Estimated by a model fitted to DFT

ML-r2SCAN+rVV10 predicts that a CuInTe₂ (001) [I4̄2d]/SnSe (010) [Cmcm] stack has a W_sep of 0.3 J/m2.